# Output of a DFT surrogate for possibly hypothetical materials (not simulated directly)

With ML-r2SCAN meta-GGA, we obtain for Ag5Sb (R32) a predicted bandgap energy of 0.00 eV. With ML-r2SCAN meta-GGA, we obtain for Mn at infinite dilution in Zr (Im-3m, no. 229) an E_sol relative to the pure solute element of 0.24 eV. Calculations on RhPt8 (P3, no. 143) with ML-DFT (PBEsol) yield an intrinsic resistivity at 300 K of 14.5 μΩ cm. With ML-r2SCAN meta-GGA, we obtain for YAsO (P4/nmm, no. 129) a formation enthalpy of -2.52 eV per atom. With ML-r2SCAN meta-GGA, we obtain for Rh6Mg2N (Fm-3m, no. 225) a bulk modulus K of 205 GPa. Calculations on amorphous Y58B8Fe13Si21 with ML-r2SCAN meta-GGA (remark: a learned potential made the glass) yield a mass per unit volume of 4.53 g/cm3. With ML-r2SCAN meta-GGA, we obtain for Al2GeSe (I-42d) a lattice contribution to the thermal conductivity at 300 K (directional average, single isotope per element, r2SCAN + BTE) of 23.9 W/m-K. Calculations on a crystalline Ni3Al gate on amorphous Al2O3 with ML-r2SCAN meta-GGA (remark: a learned potential made the glass) yield a work of separation W_sep without relaxation of 1.51 J m⁻².